Compound & Space group & Theory & Magnetic moment per atom [μB per atom] \\
\hline
Cs4Pu2IBrCl10 & P4/mmm & ML-HSEsol & 0.048 \\